Rough figures, taken from calculations and perturbed at random

The Lu_Hf-Sr_Hf pair in monoclinic HfO2 was studied in approximate HSE06 (remark: the host may rearrange around Lu_Hf–Sr_Hf(0); the host may rearrange around Sr_Hf(0)), where its binding energy, neutral complex from neutral partners equals 0.61 eV.
Within approximate HSE06, lithium at a beryllium site paired with lithium at a beryllium site in wurtzite BeO is found to have a binding energy (positive if they attract) (between neutral defects) of 0.27 eV.
Within approximate HSE06, the nearest-neighbour configuration of Al at a site normally held by Ga and the Be-on-Ga substitution in wurtzite GaN (P63mc) is found to have a complex binding energy, Al_Ga(0) + Be_Ga(-1) → Al_Ga–Be_Ga(-1) of -0.52 eV.
F replacing an O atom paired with a V_Hf vacancy in zircon-type HfSiO4 was studied in approximate HSE06 (remark: v_Hf(-4) may not be converged), where its binding energy of the -3 complex equals 2.74 eV.
Within approximate HSE06, the Zr_Al-Zr_Al complex in α-Al2O3 is found to have a complex binding energy, Zr_Al(-1) + Zr_Al(-1) → Zr_Al–Zr_Al(-2) of 1.54 eV.
P on the C sublattice adjacent to the H_i defect in diamond was studied in approximate HSE06, where its binding energy evaluated at the conduction band's bottom equals 1.92 eV.
The B_C-F_i pair in 4H-SiC was studied in approximate HSE06, where its pair binding energy at total charge +2 equals 2.41 eV.
Within approximate HSE06, the nearest-neighbour configuration of substitutional W on the Hf site and the Ga_Hf substitutional defect in Hf0.5Zr0.5O2 in hafnia's polar orthorhombic form, with Hf and Zr in alternate (001) planes (remark: some electrons of Ga_Hf–W_Hf(-7) may be the host's own; Ga_Hf–W_Hf(-7) may not be converged; the host may rearrange around Ga_Hf–W_Hf(-7); some electrons of Ga_Hf(-3) may be the host's own; the host may rearrange around Ga_Hf(-3); some electrons of W_Hf(-4) may be the host's own; a level of Ga_Hf–W_Hf may be missing) is found to have a binding energy (positive if they attract) (Ga_Hf(-3) + W_Hf(-4) → Ga_Hf–W_Hf(-7)) of -0.08 eV.
B on Ge's site next to B on Ge's site in zinc-blende SiGe (an ordered alloy) was studied in approximate HSE06, where its binding energy (positive if they attract) (B_Ge(-1) + B_Ge(-1) → B_Ge–B_Ge(-2)) equals -0.67 eV.
A vacancy on the Te sublattice directly beside Ga substituting for Cd in zinc-blende CdTe was studied in approximate HSE06, where its complex binding energy with E_F at mid-gap equals -0.2 eV.
A nearest-neighbor pair of an extra, interstitial O atom and substitutional Si on the N sublattice in beta-Si3N4 was studied in approximate HSE06 (remark: Si_N–O_i can rearrange into a lower defect), where its neutral complex dissociation energy equals 4.09 eV.
An As_Ge substitution next to a missing oxygen atom in rutile GeO2 was studied in approximate HSE06, where its binding energy with the Fermi level at the valence band's top equals -0.8 eV.
A N_O substitution paired with substitutional Nb on the Sn sublattice in tetragonal rutile SnO2 was studied in approximate HSE06, where its binding energy of the pair in charge state 0 equals 0.91 eV.
Ti substituting for Mo and the V_Mo defect on neighbouring sites in 2H-MoS2 (P63/mmc) was studied in approximate HSE06, where its complex binding energy for total charge -2 equals 1.02 eV.
Be substituting for Ga adjacent to substitutional Be on the Ga site in beta-Ga2O3 (C2/m) was studied in approximate HSE06 (remark: the host may rearrange around Be_Ga–Be_Ga(+2)), where its Fermi-level-dependent binding energy at the host's own trapped hole's level equals 0.22 eV.
Within approximate HSE06, substitutional Zr on the Si sublattice beside C at an O site in α-quartz SiO2 is found to have a neutral complex dissociation energy of -0.28 eV.
Al on Ge's site next to Ga on Ge's site in germanium was studied in approximate HSE06 (remark: Al_Ge–Ga_Ge(-1) may not be converged), where its binding energy (positive if they attract) (Al_Ge(-1) + Ga_Ge(-1) + h⁺ → Al_Ge–Ga_Ge(-1)) equals -0.39 eV.
A complex of As substituting for Si and S substituting for Si in silicon was studied in approximate HSE06, where its binding energy (attraction positive) for As_Si(+1) + S_Si(0) + e⁻ → As_Si–S_Si(0) equals 0.99 eV.
Within approximate HSE06, Hf on Al's site next to Sc on Al's site in 2H-AlN is found to have an association energy for Hf_Al(0) + Sc_Al(0) → Hf_Al–Sc_Al(0) of 0.3 eV.
An empty P lattice site with Cd on the Ga sublattice as its nearest neighbour in zinc-blende GaP (F-43m) was studied in approximate HSE06 (remark: v_P can rearrange into a lower defect), where its binding energy of the pair in charge state -1 equals 1.33 eV.
Within approximate HSE06, an empty B lattice site in the first coordination shell of a vacancy left by a missing N atom in bulk hexagonal BN (remark: the host may rearrange around v_B–v_N(+1); v_B can rearrange into a lower defect) is found to have a defect-pair binding energy for v_B(0) + v_N(+1) → v_B–v_N(+1) of 3.55 eV.
Ga on Zn's site next to a vacancy of Zn in InGaZnO4 (P2/m) (an ordered alloy) was studied in approximate HSE06, where its binding energy for E_F pinned at mid-gap equals 1.01 eV.
Within approximate HSE06, the O vacancy paired with the O vacancy in cubic Y2O3 (Ia-3) is found to have a binding energy (positive if they attract) (v_O(+1) + v_O(+2) → v_O–v_O(+3)) of -0.1 eV.
Within approximate HSE06, the C-on-As substitution directly beside the As-on-B substitution in zinc-blende BAs (remark: As_B–C_As(0) can rearrange into a lower defect; As_B–C_As can rearrange into a lower defect) is found to have a complex binding energy for total charge 0 of 1.59 eV.